{"formula": "triclinic AlGeF₆", "sg": "P-1", "xc": "ML-r²SCAN+U and HSE06", "max. polar LO freq. [cm^-1]": 747}
{"formula": "hexagonal Ag₇Mn₃", "sg": "P6₃/mmc", "xc": "ML-r2SCAN", "cell volume per atom [A^3/atom]": 17.0}
{"formula": "triclinic Hf₁₅Sc₁₃N₂₉", "sg": "P-1", "xc": "ML-r²SCAN+rVV10", "reflectivity at 650 nm [%]": 70.4}
{"formula": "tetragonal Ag₄SiSe₄", "sg": "P4₂/n", "xc": "ML-r2SCAN", "Poisson ratio (ν)": 0.377}
{"formula": "cubic BiCs₃S₃", "sg": "P2₁3", "xc": "ML-HSE06", "birefringence δ": 0.002}
{"formula": "FeSe₂(101) [Pnnm]/Na₂S(111) [Fm-3m]", "xc": "ML-r²SCAN+rVV10 with HSE06 band edges", "conduction band offset (film relative to the substrate) [eV]": -1.52}
{"formula": "K4TiSe4", "sg": "I-42m", "xc": "ML-r²SCAN with spin–orbit coupling", "r2SCAN band gap with spin-orbit coupling [eV]": 2.44}
{"formula": "monoclinic Fe₄TiTe₃O₁₂F₄", "sg": "Pm", "xc": "ML-r2SCAN", "CB1–CB2 separation [eV]": 0.05}
{"formula": "tetragonal CdMg₂S₃", "sg": "I-4m2", "xc": "ML-HSE06", "net spin moment [μB per atom]": 0.000}
{"formula": "monoclinic CuZnTa₂", "sg": "P2₁/m", "xc": "ML-r2SCAN", "remark": "probably metallic, and in good metals electrons carry most of the heat", "minimum lattice contribution to the thermal conductivity [W/mK]": 0.790}
{"formula": "orthorhombic AlTmBa₂O₅", "sg": "Imma", "case": "Si-on-Al substitution (Si_Al), defect formation energy minimized over growth conditions", "xc": "ML-r²SCAN with HSE06 band edges", "remark": "further charges may be stable", "charge-state 0 formation energy (EF at the VB maximum) [eV]": 1.54}
{"formula": "rhombohedral CrZr₂As", "sg": "R-3m", "xc": "ML-r2SCAN", "ε′(633 nm)": 6.0}
{"formula": "triclinic LiK₁₃Si₃O₁₄", "sg": "P1", "xc": "ML-DD-r²SCANH with spin-orbit coupling", "Eg^dir − Eg (DD-r2SCANH) [eV]": 0.020}
{"formula": "triclinic Zn₃Al₃Ca₅GeF₂₇", "sg": "P-1", "xc": "ML-r2SCAN", "energy separation ΔE to the next valence band [eV]": 1.668}
{"formula": "triclinic NF₃·3HF", "sg": "P1", "xc": "ML-r²SCAN+rVV10", "Ranganathan–Ostoja-Starzewski anisotropy index": 1.42}
{"formula": "triclinic Gd₃BrCl₇", "sg": "P1", "xc": "ML-r²SCAN+U+rVV10 shifted to the HSE06 gap", "absorption threshold for vertical transitions at α = 1 μm⁻¹ [eV]": 1.58}
{"formula": "rhombohedral Pd₇Nb₆", "sg": "R-3m", "xc": "ML-r2SCAN", "mean interband ε″ (800–2500 nm)": 67.6}
{"formula": "orthorhombic Ni₃Sc₄Si", "sg": "Amm2", "xc": "ML-r2SCAN", "ratio of bulk modulus to shear modulus": 3.32}
{"formula": "junction between InP and In₀.₁₂₅Al₀.₁₂₅Ga₀.₇₅As (substrate: GaAs(110))", "xc": "ML-HSE06 with spin–orbit coupling", "predicted energy gap of the second layer [eV]": 1.31}
{"formula": "Ge2HfTe4", "sg": "P4122", "case": "at 300 K", "xc": "ML-r2SCAN", "anharmonic phonon line width in % of frequency (heat-capacity-weighted average)": 2.74}
{"formula": "Zr4O5N2", "sg": "I4cm", "xc": "ML-r²SCAN shifted to the HSE06 gap with spin–orbit coupling", "c-axis refractive index at 589 nm": 2.48}
{"formula": "MgMoCr2Sb2", "sg": "I-42d", "xc": "ML-r2SCAN", "elastic tensor component C12 [GPa]": 49}
{"formula": "cubic RhV₆Ge", "sg": "Pm-3", "xc": "ML-r2SCAN", "ρ_calc [g/cm3]": 7.54}
{"formula": "tetragonal Zn₁₂Pd₃Ti", "sg": "P4/mmm", "case": "neutral Zn-site vacancy (V_Zn), Zn-rich regime", "xc": "ML-r2SCAN", "unrelaxed defect formation energy [eV]": 0.73}